compound, functional, remark, electron barrier height [eV]
Ge(111)/YB2 interface, ML-r²SCAN with HSE06 band edges, this method failed a lab check, 0.49
GaN(10-10)/PdCoO2 interface, ML-r²SCAN with HSE06 band edges, this method failed a lab check, 1.43